# Machine-learning estimates

crystal	space group	functional	effective mass of electrons [m0]
Tl₈MnSr₃Ge₄Br₂₄	No. 2	ML-r2SCAN+U+rVV10	0.6
YCeCl₅	No. 11	ML-r2SCAN+U+rVV10	12
ScGeSb7O19	P21/c	ML-r²SCAN	0.7
PtSnN₄H₁₂Cl₆	No. 64	ML-r2SCAN+rVV10	0.9
ordered Cd₀.₈Zn₀.₂S	No. 160	ML-r²SCAN	0.17
C₉H₁₂O₃S	No. 4	ML-r2SCAN+rVV10	5
AgInFe₂O₈·2H₂O	No. 2	ML-r²SCAN	5
C4HBr2NO2	P21/c	ML-r2SCAN+rVV10	5
AlFeSrGeO₆	No. 216	ML-r2SCAN, without spin-orbit coupling, over all directions	10
C₁₁H₈BrNO₃	No. 2	ML-r2SCAN+rVV10	7
Cs₂SiAg₆W₃S₁₂	No. 2	ML-r2SCAN+rVV10	3
Cs2Rb2LiNp2AgCl12	P-1	ML-r2SCAN+rVV10	21
MnSrO₂	No. 14	ML-r²SCAN	0.4
swedenborgite Co₄CaBaO₇	-	ML-r2SCAN+U+rVV10	23
SiMn2O6	Cmce	ML-r2SCAN+U+rVV10	1.2
C10H18Ga2O8Zn	P21/c	ML-r2SCAN+rVV10	2.6
Ti₂AlO₅F	No. 87	ML-r²SCAN	2.2
NpK₂Br₄Cl₂	No. 12	ML-r2SCAN+rVV10	15
CrRbCs₂Cl₆	No. 2	ML-r2SCAN+U	5
SrTa6O16	Amm2	ML-HSE06 with spin-orbit coupling where it matters, over all directions	0.8
NiSn₂P₃O₁₂	No. 2	ML-r2SCAN+U	1.4
Tl₆Np₃Lu₃Y₁₀Ge₈Se₄₀	No. 10	ML-r2SCAN+rVV10	1.5
RbPTeS₂	No. 19	ML-r2SCAN+rVV10	1.2
C₂H₁₂B₂N₂	No. 14	ML-r2SCAN+rVV10	1.5